RbNa7Sc8Se16 in R-3m, at 300 K by ML-r2SCAN+rVV10 -> isotopically pure lattice thermal conductivity 2.5 W/(m·K)
Fr3P3H2S4O22 in I4/mmm, #139, at a temperature of 300 K by ML-DFT-r2SCAN -> isotopically pure lattice thermal conductivity 0.8 W/(m·K)
MoPbO3 in P212121, #19, at a temperature of 300 K by ML-r2SCAN+rVV10 -> isotopically pure lattice thermal conductivity 2.3 W/(m·K)
ZnCd2BeSe4 in I-4, #82 by ML-r2SCAN+rVV10 -> κL (avg., isotopically pure, 300 K, r2SCAN-BTE) 6 W/(m·K)
Pr6WO12 in R-3 by ML-DFT-r2SCAN -> κL (avg., isotopically pure, 300 K, r2SCAN-BTE) 4 W/(m·K)
Sn2SeS3O16 in P63mc, #186 by ML-DFT-r2SCAN -> κL (avg., isotopically pure, 300 K, r2SCAN-BTE) 1.0 W/(m·K)
GaCsS2 in C2/c, #15 by ML-r2SCAN+rVV10 -> κL (avg., isotopically pure, 300 K, r2SCAN-BTE) 1.6 W/(m·K)
USc3Rb3Se8 in R-3m, #166 by ML-r2SCAN+rVV10 -> κL (avg., isotopically pure, 300 K, r2SCAN-BTE) 1.8 W/(m·K)
Ba6YAlB6O18 in R-3, #148, at a temperature of 300 K by ML-DFT-r2SCAN -> isotopically pure lattice thermal conductivity 2.3 W/(m·K)
Ga8ZnSr6O19 in R3m, #160 by ML-DFT-r2SCAN -> κL (avg., isotopically pure, 300 K, r2SCAN-BTE) 1.2 W/(m·K)
Ga4In4Y3Sb5As6 in C2, #5 by ML-r2SCAN+rVV10 -> κL (avg., isotopically pure, 300 K, r2SCAN-BTE) 2.2 W/(m·K)
Al3MgSiP5 in P21, #4, temperature: 300 by ML-DFT-r2SCAN -> κL (avg., isotopically pure, 300 K, r2SCAN-BTE) 37 W/(m·K)
NaLiO in C2/m, at 300 K by ML-r2SCAN+rVV10 -> isotopically pure lattice thermal conductivity 8 W/(m·K)
AlLaAsSe in P-1, #2, temperature: 300 by ML-r2SCAN+rVV10 -> κL (avg., isotopically pure, 300 K, r2SCAN-BTE) 4 W/(m·K)
Al2Se2S in Imm2, #44, at a temperature of 300 K by ML-r2SCAN+rVV10 -> isotopically pure lattice thermal conductivity 14 W/(m·K)
TiNa2P2 in Ibam, #72, at a temperature of 300 K by ML-r2SCAN+rVV10 -> isotopically pure lattice thermal conductivity 2.6 W/(m·K)
La2SrO4 in Pnma, #62 by ML-DFT-r2SCAN -> κL (avg., isotopically pure, 300 K, r2SCAN-BTE) 1.7 W/(m·K)
YLiRb2Sb2 in Ibam, #72, at a temperature of 300 K by ML-r2SCAN+rVV10 -> isotopically pure lattice thermal conductivity 1.4 W/(m·K)
strontium metaniobate (SrNb2O6) in Pbam, #55 by ML-DFT-r2SCAN -> κL (avg., isotopically pure, 300 K, r2SCAN-BTE) 4 W/(m·K)
NiBiF5 in C2/c, #15, at a temperature of 300 K by ML-r2SCAN+U -> isotopically pure lattice thermal conductivity 1.6 W/(m·K)
Cu2BaSiSeS3 in Cm, at 300 K by ML-DFT-r2SCAN -> isotopically pure lattice thermal conductivity 1.4 W/(m·K)
TlAcSeS in R3m by ML-r2SCAN+rVV10 -> κL (avg., isotopically pure, 300 K, r2SCAN-BTE) 1.2 W/(m·K)
NbScNi2O6 in R3, #146, at a temperature of 300 K by ML-r2SCAN+U -> isotopically pure lattice thermal conductivity 9 W/(m·K)
Ag10Si4O13 in P-1, #2, at a temperature of 300 K by ML-DFT-r2SCAN -> isotopically pure lattice thermal conductivity 0.7 W/(m·K)
CaSi4GeO11 in P3m1 by ML-DFT-r2SCAN -> κL (avg., isotopically pure, 300 K, r2SCAN-BTE) 7 W/(m·K)
Pu2Li8SO11 in Cc, #9, at a temperature of 300 K by ML-r2SCAN+U -> isotopically pure lattice thermal conductivity 3 W/(m·K)
Fe2Cu4S3O12 in P21/c, at 300 K by ML-DFT-r2SCAN -> isotopically pure lattice thermal conductivity 1.1 W/(m·K)
SmMn2Te2S2 in P21, at 300 K by ML-DFT-r2SCAN -> isotopically pure lattice thermal conductivity 1.1 W/(m·K)
CdMg2As2 in P3m1, #156, at a temperature of 300 K by ML-DFT-r2SCAN -> isotopically pure lattice thermal conductivity 1.2 W/(m·K)
Cd10Si6Ge4Sb5P15 in I41/amd, #141, temperature: 300 by ML-r2SCAN+rVV10 -> κL (avg., isotopically pure, 300 K, r2SCAN-BTE) 2.9 W/(m·K)
MgSr3Ge2O8 in P-3m1, #164, at a temperature of 300 K by ML-DFT-r2SCAN -> isotopically pure lattice thermal conductivity 1.8 W/(m·K)
Si9Pt2O22 in R-3, #148 by ML-r2SCAN+rVV10 -> κL (avg., isotopically pure, 300 K, r2SCAN-BTE) 7 W/(m·K)